Machine-learning estimates

Within ML-r2SCAN, quasi-harmonic to first order, NiCoThAs2 in No. 119 is found to have a direction-averaged linear expansion coefficient α_L(300 K) computed with the r2SCAN functional of 11.1 10⁻⁶/K. OsMnTa in No. 62 was studied in ML-r2SCAN, quasi-harmonic to first order, where its direction-averaged linear expansion coefficient α_L(300 K) computed with the r2SCAN functional equals 6.3 10⁻⁶/K. Within ML-r2SCAN+rVV10, ZnCdGeS4 in No. 82 is found to have an average linear thermal expansion coefficient at 300 K of 7.7 10⁻⁶/K. TeGeP in No. 44 was studied in ML-r2SCAN+rVV10, quasi-harmonic to first order, where its direction-averaged linear expansion coefficient α_L(300 K) computed with the r2SCAN functional equals 11.5 10⁻⁶/K. Within ML-r²SCAN, ScZrSi2N5 in No. 12 is found to have an average linear thermal expansion coefficient at 300 K of 4.3 10⁻⁶/K. RuGe in P6/mmm was studied in ML-r²SCAN, where its average linear thermal expansion coefficient at 300 K equals 9.0 10⁻⁶/K. IrTi7O16 in No. 71 was studied in ML-r²SCAN, where its average linear thermal expansion coefficient at 300 K equals 7.6 10⁻⁶/K. Within ML-r2SCAN, quasi-harmonic to first order, Ti2Lu2N3 in No. 12 is found to have a direction-averaged linear expansion coefficient α_L(300 K) computed with the r2SCAN functional of 6.8 10⁻⁶/K. InTiAs in No. 15 was studied in ML-r2SCAN, quasi-harmonic to first order, where its direction-averaged linear expansion coefficient α_L(300 K) computed with the r2SCAN functional equals 14.8 10⁻⁶/K. Within ML-r2SCAN, quasi-harmonic to first order, Tm11S14 in C2/m is found to have a direction-averaged linear expansion coefficient α_L(300 K) computed with the r2SCAN functional of 9.8 10⁻⁶/K. CoYSi2 in No. 63 was studied in ML-r²SCAN, where its average linear thermal expansion coefficient at 300 K equals 9.0 10⁻⁶/K. Al2NiDy2Sr4O11 in No. 12 was studied in ML-r2SCAN, quasi-harmonic to first order, where its direction-averaged linear expansion coefficient α_L(300 K) computed with the r2SCAN functional equals 10.5 10⁻⁶/K. CuScS2 in I-42d was studied in ML-r²SCAN, where its average linear thermal expansion coefficient at 300 K equals 6.0 10⁻⁶/K. Sn2Al2BeN4 in No. 11 was studied in ML-r2SCAN+rVV10, quasi-harmonic to first order, where its direction-averaged linear expansion coefficient α_L(300 K) computed with the r2SCAN functional equals 6.1 10⁻⁶/K. Zr2FeCa in No. 63 was studied in ML-r2SCAN, quasi-harmonic to first order, where its direction-averaged linear expansion coefficient α_L(300 K) computed with the r2SCAN functional equals 10.9 10⁻⁶/K. titanium(IV) carbide in No. 225 was studied in ML-r²SCAN, where its average linear thermal expansion coefficient at 300 K equals 6.0 10⁻⁶/K. Fe5Si5Sb4N6 in Immm was studied in ML-r2SCAN, quasi-harmonic to first order, where its direction-averaged linear expansion coefficient α_L(300 K) computed with the r2SCAN functional equals 7.4 10⁻⁶/K. Rh3FeY2 in No. 194 was studied in ML-r2SCAN, quasi-harmonic to first order, where its direction-averaged linear expansion coefficient α_L(300 K) computed with the r2SCAN functional equals 9.9 10⁻⁶/K. Within ML-r2SCAN, quasi-harmonic to first order, Re2Ta2C3 in No. 166 is found to have a direction-averaged linear expansion coefficient α_L(300 K) computed with the r2SCAN functional of 4.9 10⁻⁶/K. Within ML-r²SCAN, LaMn2Ge2 in I4/mmm is found to have an average linear thermal expansion coefficient at 300 K of 12.9 10⁻⁶/K. Within ML-r²SCAN, Mg10Si12HgO38 in No. 82 is found to have an average linear thermal expansion coefficient at 300 K of 2.4 10⁻⁶/K. AgTi2P3Se12 in No. 167 was studied in ML-r²SCAN, where its average linear thermal expansion coefficient at 300 K equals 15.8 10⁻⁶/K. platinous sulfide in No. 62 was studied in ML-r²SCAN, where its average linear thermal expansion coefficient at 300 K equals 5.7 10⁻⁶/K. Zr4Co4Si7 in I4/mmm was studied in ML-r2SCAN, quasi-harmonic to first order, where its direction-averaged linear expansion coefficient α_L(300 K) computed with the r2SCAN functional equals 8.0 10⁻⁶/K. Within ML-r2SCAN, quasi-harmonic to first order, potassium triniobate in No. 14 is found to have a direction-averaged linear expansion coefficient α_L(300 K) computed with the r2SCAN functional of 9.1 10⁻⁶/K. Within ML-r2SCAN+rVV10, Ba2W in No. 31 is found to have an average linear thermal expansion coefficient at 300 K of 15.6 10⁻⁶/K. Mg4FeRh5 in P4/mmm was studied in ML-r2SCAN+rVV10, quasi-harmonic to first order, where its direction-averaged linear expansion coefficient α_L(300 K) computed with the r2SCAN functional equals 10.8 10⁻⁶/K. Within ML-r2SCAN+rVV10, quasi-harmonic to first order, RuNdSr2O6 in No. 7 is found to have a direction-averaged linear expansion coefficient α_L(300 K) computed with the r2SCAN functional of 7.5 10⁻⁶/K. copper thiogallate in No. 12 was studied in ML-r²SCAN, where its average linear thermal expansion coefficient at 300 K equals 12.9 10⁻⁶/K. Within ML-r2SCAN, quasi-harmonic to first order, Ga2Zn3TiHfGe in No. 63 is found to have a direction-averaged linear expansion coefficient α_L(300 K) computed with the r2SCAN functional of 13.8 10⁻⁶/K. Within ML-r²SCAN, KCs3Ge11Si12 in No. 223 is found to have an average linear thermal expansion coefficient at 300 K of 9.6 10⁻⁶/K. MgOs3S6I6O39 in Cmmm was studied in ML-r2SCAN, quasi-harmonic to first order, where its direction-averaged linear expansion coefficient α_L(300 K) computed with the r2SCAN functional equals 14.2 10⁻⁶/K.